Machine-learning estimates, not calculations

ML-estimated r2SCAN+rVV10 gives the Ba2Nb5O9(001)/MoSi2(101) interface a work of interfacial separation of 1.61 J/m2. ML-estimated r2SCAN+rVV10 predicts that Sc(0001) on a Ti-terminated aluminium diboride-type TiB2(0001) substrate (remark: this method has passed no lab check, and failed one on pairs that react) has a work of separation (WoS) of 3.45 J/m2. ML-estimated r2SCAN+rVV10 predicts that the K2PdCl4(001)/SiO2(110) [I-42d] interface has a work of interfacial separation of 0.64 J/m2. ML-estimated r2SCAN+rVV10 predicts that Ag(111) on a FeB-type HfSi(210) substrate (remark: this method has passed no lab check, and failed one on pairs that react) has a work of separation (WoS) of 2.2 J/m2. ML-estimated r2SCAN+rVV10 gives Pm-3m TbZn(111) on P-3m1 Er2O2Se(0001) (remark: this method failed a lab check: work of separation) a work of interfacial separation of 1.84 J/m2. ML-estimated r2SCAN+rVV10 gives the Mo3B2(110)/HfC(100) interface a work of interfacial separation of 4.12 J/m2. ML-estimated r2SCAN+rVV10 predicts that the Pt2Te3(0001)/YRh2(111) interface has a work of interfacial separation of 1.99 J/m2. ML-estimated r2SCAN+rVV10 gives Pnma IrGe(011) on R-3 ZnSnF6(01-12) (remark: this method failed a lab check: work of separation) a work of interfacial separation of 0.53 J/m2. ML-estimated r2SCAN+rVV10 gives Cu(001) on an anti-CdI2-type Nb2C(0001) substrate (remark: this method has passed no lab check, and failed one on pairs that react) a work of separation (WoS) of 4.18 J/m2. ML-estimated r2SCAN+rVV10 gives the Ca3WO6(010)/InSb(110) interface a work of interfacial separation of 0.73 J/m2. ML-estimated r2SCAN+rVV10 predicts that the RbAlF4(111)/BaTe(100) interface has a work of interfacial separation of 0.43 J/m2. ML-estimated r2SCAN+rVV10 predicts that P63/mmc PtSn(10-10) on Pmmn CuTe(001) has a work of interfacial separation of 0.49 J/m2.